These calculated values have been blurred a little, so none is exact

approximate HSE06 gives O on the N sublattice and the O interstitial side by side in beta-Si3N4 (P63/m) (remark: the host may rearrange around O_i(-2)) a charge-conserving binding energy for O_N(+1) + O_i(-2) → O_N–O_i(-1) of 3.44 eV.
approximate HSE06 predicts that one F atom in place of a host O atom and the H interstitial side by side in monoclinic HfO2 (P21/c) has an energy lowering upon pairing, F_O(-1) + H_i(-1) → F_O–H_i(-2) of 0.71 eV.